1. HfCo2Sn17Bi4O44 (Cmm2, No. 35): ML-r²SCAN+D4 energy of formation -1.80 eV/atom